Surrogate-model predictions

Crystal, Space group, System, Theory, Remark, Result
monoclinic HfO2, P21/c, P on Hf's site next to interstitial F, ML-HSE06, shallow levels aren't counted, ε(0/-2) above the valence band maximum 4.3 eV
3C-SiC, -, Cl-on-C substitution in the first coordination shell of a vacancy left by a missing C atom, estimated HSE06, shallow levels aren't counted, +3/+2 level relative to the VBM 1.03 eV
tetragonal ZrO2, -, Zn on Zr moving with a neighbouring V_Zr [-6], ML-estimated HSE06, -, kinetic barrier to long-range diffusion 2.58 eV
zincite (ZnO), -, Zr in place of one Zn atom paired with a F_i interstitial, ML-predicted HSE06, -, binding energy of the neutral pair 3.2 eV
diamond cubic Si, Fd-3m, Li interstitial as a nearest neighbour of one C atom in an interstitial position, ML-HSE06, shallow levels aren't counted, transition level above valence band (+1/0) 0.52 eV
bulk 2H-MoS2, -, nearest-neighbour pair of the Zn-on-Mo substitution and substitutional Cl on the S site, surrogate HSE06, -, binding energy (Fermi level at mid-gap) 1.59 eV
cubic Y2O3, -, Sn substituting for Y adjacent to C substituting for O, ML-HSE06, -, neutral complex dissociation energy 3.1 eV
wurtzite AlN, P63mc, beryllium on the aluminum site next to tungsten replacing an aluminum atom, ML-HSE06, shallow levels aren't counted, -1/-2 thermodynamic level (from VBM) 5.41 eV
α-quartz SiO2, -, Lu_Si-V_Si complex, estimated HSE06, shallow levels aren't counted, transition level above valence band (-3/-5) 6.46 eV
"Hf0.5Zr0.5O2 in hafnia's polar orthorhombic form, with Hf and Zr in alternate (001) planes", -, C on Zr's site next to Si on Zr's site, estimated HSE06, -, binding energy (positive if they attract) (C_Zr(+1) + Si_Zr(0) → C_Zr–Si_Zr(+1)) 1.2 eV
α-Al2O3, -, Cd on Al moving with a neighbouring V_Al [-4], ML-estimated r2SCAN, -, migration barrier 2.48 eV
rock-salt MgO, -, Cl_O-Sn_Mg pair, estimated HSE06, -, binding energy of the complex formed via Cl_O(+1) + Sn_Mg(0) → Cl_O–Sn_Mg(+1) 0.21 eV
"SiGe, ordered as zinc blende (the real alloy is random)", -, Pd-on-Ge substitution next to the K_Si substitutional defect, ML-HSE06, -, "energy lowering upon pairing, K_Si(-1) + Pd_Ge(0) → K_Si–Pd_Ge(-1) 1.28 eV"
YF3, -, "As(i) in the +3 charge state, orthorhombic", surrogate r2SCAN, -, kinetic barrier to long-range diffusion 1.63 eV
bixbyite In2O3, Ia-3, Li_In-N_i pair, ML-predicted HSE06, -, binding energy (positive if they attract) (Fermi level at the conduction band's bottom) 1.03 eV
HfSiO4, I41/amd, vacant O site next to the Br-on-O substitution, ML-estimated HSE06, -, binding energy of the pair in charge state +3 0.19 eV